Neural-network predictions for real and hypothetical materials

We ran ML-r²SCAN on CRh4 (space group #87) and found that its phonon cutoff frequency is 577 cm-1.
We ran ML-r2SCAN+rVV10 on LaAl3O6 (space group C2/c) and found that its phonon cutoff frequency is 986 cm-1.
We ran ML-r²SCAN on Hf9Zr9Al6N4 (space group P-3m1) and found that its phonon cutoff frequency is 527 cm-1.
We ran ML-r2SCAN+rVV10 on Rb3K2AuBi2 intermetallic (space group #166) and found that its phonon cutoff frequency is 162 cm-1.
We ran ML-r²SCAN on Sr4Be3Cd2Te3S6 (space group Pm) and found that its phonon cutoff frequency is 596 cm-1.
When Tl5Se2F (space group #140) is calculated with ML-r2SCAN+rVV10, the phonon cutoff frequency is 234 cm-1.
We ran ML-r2SCAN+rVV10 on HgCo2Te4 (mercury cobalt telluride) (space group #82) and found that its phonon cutoff frequency is 243 cm-1.
When Ba9Al2Ag2Pt2 intermetallic (space group #8) is calculated with ML-r²SCAN, the phonon cutoff frequency is 212 cm-1.
When Eu3MnSn4I16 (space group P-1) is calculated with ML-r2SCAN+rVV10, the phonon cutoff frequency is 160 cm-1.
We ran ML-r2SCAN+rVV10 on CdPSe3 (space group C2/m) and found that its phonon cutoff frequency is 479 cm-1.
We ran ML-r²SCAN on Gd3AlS6 (gadolinium aluminum sulfide) (space group #36) and found that its phonon cutoff frequency is 467 cm-1.
We ran ML-r2SCAN+rVV10 on Rb3NpSe4 (space group P2/c) and found that its phonon cutoff frequency is 211 cm-1.
When K2CoTe2 (potassium cobalt telluride) (space group #72) is calculated with ML-r2SCAN+rVV10, the phonon cutoff frequency is 208 cm-1.
We ran ML-r2SCAN+rVV10 on GdAgSb2 (gadolinium silver antimonide) (space group #69) and found that its phonon cutoff frequency is 168 cm-1.
When As2PdSe2S4 (space group #12) is calculated with ML-r2SCAN+rVV10, the phonon cutoff frequency is 393 cm-1.
We ran ML-r²SCAN on MgHgS2 (space group Cm) and found that its phonon cutoff frequency is 381 cm-1.
When RaSrNb2O7 (radium strontium niobium oxide) (space group #71) is calculated with ML-r²SCAN, the phonon cutoff frequency is 886 cm-1.
We ran ML-r²SCAN on BaCaTiPtO6 (space group P-1) and found that its phonon cutoff frequency is 796 cm-1.
When orthorhombic antiperovskite Sr3SiO is calculated with ML-r²SCAN, the phonon cutoff frequency is 375 cm-1.
We ran ML-r²SCAN on Li3MgSc8Sb2Ru10 (space group #121) and found that its phonon cutoff frequency is 383 cm-1.
We ran ML-r2SCAN+U on ZnFeRhO4 (space group Imma) and found that its phonon cutoff frequency is 657 cm-1.
When Li4MnTe4 (lithium manganese telluride) (space group #121) is calculated with ML-r2SCAN+rVV10, the phonon cutoff frequency is 348 cm-1.
When La2CuN2F2 (space group #139) is calculated with ML-r²SCAN, the phonon cutoff frequency is 588 cm-1.
We ran ML-r2SCAN+U on LiCrMo2O8 (lithium chromium molybdenum oxide) (space group #15) and found that its phonon cutoff frequency is 966 cm-1.
We ran ML-r²SCAN on Ga(SeO4)F (space group P-1) and found that its phonon cutoff frequency is 998 cm-1.
We ran ML-r²SCAN on SrSc3Al13Se6O19 (space group P-1) and found that its phonon cutoff frequency is 956 cm-1.
We ran ML-r²SCAN on CaBi2HfO6 (calcium bismuth hafnium oxide) (space group #146) and found that its phonon cutoff frequency is 656 cm-1.
When Pt2Cu3 intermetallic (space group #166) is calculated with ML-r²SCAN, the phonon cutoff frequency is 247 cm-1.
We ran ML-r²SCAN on HgAl4As4Se (space group #160) and found that its phonon cutoff frequency is 410 cm-1.
When HScO2 (space group R-3m) is calculated with ML-r²SCAN, the phonon cutoff frequency is 3189 cm-1.
We ran ML-r²SCAN on lanthanum oxyorthosilicate (space group #15) and found that its phonon cutoff frequency is 999 cm-1.
When KNa(OH)2 (space group #11) is calculated with ML-r²SCAN, the phonon cutoff frequency is 3768 cm-1.